Machine-learning estimates, not calculations

Task: estimate the ML-predicted r²SCAN+rVV10 result for a Zr5Te4 (100) [I4/m]/InTe (111) [Fm-3m] junction.
Answer: work of separation 0.77 J/m²

Task: estimate the ML-predicted r²SCAN+rVV10 result for a TiTe2 (0001) [P-3m1]/Os (0001) [P63/mmc] junction.
Answer: work of separation 1.54 J/m²

Q: What does ML-predicted r²SCAN+rVV10 give for P-6m2 WN(0001) on P63/mmc ZrNi3(0001)?
A: The work of separation is 5.22 J/m².

Q: What does ML-predicted r²SCAN+rVV10 give for a NiFe2O4 (100) [Imma] [spinel (110)]/Ba3As14 (010) [P21/c] junction?
A: The work of separation is 1.03 J/m².

Q: What does ML-predicted r²SCAN+rVV10 give for P4/nmm CuMnAs(100) on P63/mmc Ti2AlC(0001)?
A: The work of separation is 3.59 J/m².

Task: estimate the ML-predicted r²SCAN+rVV10 result for Pm-3m TlBr(110) on Cc Cu2SnS3(010).
Answer: work of separation 0.59 J/m²

Task: estimate the ML-predicted r²SCAN+rVV10 result for a MoP (10-10) [P-6m2]/HfZrO4 (001) [P21] [ferroelectric hafnia (100)] junction (remark: this method failed a lab check: work of separation).
Answer: work of separation 0.91 J/m²

Q: What does ML-predicted r²SCAN+rVV10 give for a Fe3Al (111) [Fm-3m]/La2O2S (0001) [P-3m1] junction (remark: this method failed a lab check: work of separation)?
A: The work of separation is 2.4 J/m².

Q: What does ML-predicted r²SCAN+rVV10 give for Pt (111)/CrB-type TaB (101) (remark: this method has passed no lab check, and failed one on pairs that react)?
A: The work of separation is 5.15 J/m².

Task: estimate the ML-predicted r²SCAN+rVV10 result for a MgB2 (10-11) [P6/mmm]/Ti3AlC (100) [Pm-3m] junction.
Answer: work of separation 3.37 J/m²

Task: estimate the ML-predicted r²SCAN+rVV10 result for Pd(111) on TiAl-ended Ti3AlN(001) (antiperovskite structure) (remark: this method has passed no lab check, and failed one on pairs that react).
Answer: work of separation 4.57 J/m²

Q: What does ML-predicted r²SCAN+rVV10 give for P42/mnm V8N(100) on Fddd TiSi2(010)?
A: The work of separation is 4.38 J/m².

Q: What does ML-predicted r²SCAN+rVV10 give for a HfRu (110) [Pm-3m]/Pd2B (110) [Pnnm] junction?
A: The work of separation is 3.6 J/m².

Q: What does ML-predicted r²SCAN+rVV10 give for Rh (111)/B-terminated rhenium diboride-type ReB2 (0001) (remark: this method has passed no lab check, and failed one on pairs that react)?
A: The work of separation is 4.05 J/m².

Task: estimate the ML-predicted r²SCAN+rVV10 result for an AcH2 (111) [Fm-3m]/Pd2Si (10-10) [P-62m] junction.
Answer: work of separation 2.45 J/m²

Task: estimate the ML-predicted r²SCAN+rVV10 result for a W (111) [Pm-3n]/LuVO4 (100) [I41/amd] junction (remark: this method failed a lab check: work of separation).
Answer: work of separation 2.04 J/m²

Task: estimate the ML-predicted r²SCAN+rVV10 result for a TiCoSb (110) [F-43m]/HgI2 (001) [P42/nmc] junction.
Answer: work of separation 1.52 J/m²

Q: What does ML-predicted r²SCAN+rVV10 give for a Cu3Ge (100) [Pmmn]/Ta3B2 (111) [P4/mbm] junction?
A: The work of separation is 4.01 J/m².

Q: What does ML-predicted r²SCAN+rVV10 give for Fm-3m Ag(110) on P63/mcm Hf5Si3(10-11)?
A: The work of separation is 2.77 J/m².

Task: estimate the ML-predicted r²SCAN+rVV10 result for a V3S (110) [I-42m]/NaMgAs (001) [P4/nmm] junction (remark: this method failed a lab check: work of separation).
Answer: work of separation 0.6 J/m²

Task: estimate the ML-predicted r²SCAN+rVV10 result for a Pd4S (110) [P-421c]/NaBr (100) [Fm-3m] junction (remark: this method failed a lab check: work of separation).
Answer: work of separation 0.72 J/m²

Task: estimate the ML-predicted r²SCAN+rVV10 result for Fe(110) on PtSi(011) (MnP structure) (remark: this method has passed no lab check, and failed one on pairs that react).
Answer: work of separation 3.36 J/m²

Task: estimate the ML-predicted r²SCAN+rVV10 result for a ZrRu (100) [Pm-3m]/NbSi2 (10-10) [P6222] junction.
Answer: work of separation 5 J/m²

Task: estimate the ML-predicted r²SCAN+rVV10 result for a Nb5B6 (010) [Cmmm]/K2S3 (010) [Cmc21] junction (remark: this method failed a lab check: work of separation).
Answer: work of separation 3.01 J/m²

Task: estimate the ML-predicted r²SCAN+rVV10 result for a Pt3Ge2 (101) [Pnma]/Bi (0001) [R-3m] junction.
Answer: work of separation 0.93 J/m²

Task: estimate the ML-predicted r²SCAN+rVV10 result for a BeF2 (01-11) [P3121]/Na2S (110) [Fm-3m] junction.
Answer: work of separation 1.33 J/m²

Task: estimate the ML-predicted r²SCAN+rVV10 result for I4/mcm Ta2B(001) on I-42d AgGaS2(101) (remark: this method failed a lab check: work of separation).
Answer: work of separation 3.03 J/m²

Task: estimate the ML-predicted r²SCAN+rVV10 result for Sr (111)/rhombohedral oxyfluoride-type YOF (0001) (remark: this method failed a lab check: a work of adhesion's change between two substrates).
Answer: work of separation 0.53 J/m²

Q: What does ML-predicted r²SCAN+rVV10 give for a Pt2B (0001) [P63/mmc]/OsP2 (010) [Pnnm] junction (remark: this method failed a lab check: work of separation)?
A: The work of separation is 3.45 J/m².

Q: What does ML-predicted r²SCAN+rVV10 give for P-3m1 PtSe2(0001) on P4/mmm TaRu(111)?
A: The work of separation is 2.04 J/m².

Q: What does ML-predicted r²SCAN+rVV10 give for a Ni (111) [Fm-3m]/Cu (110) [Fm-3m] junction?
A: The work of separation is 3.33 J/m².

Q: What does ML-predicted r²SCAN+rVV10 give for a Ti5Te4 (100) [I4/m]/Cs2TeBr6 (111) [Fm-3m] junction (remark: this method failed a lab check: work of separation)?
A: The work of separation is 0.33 J/m².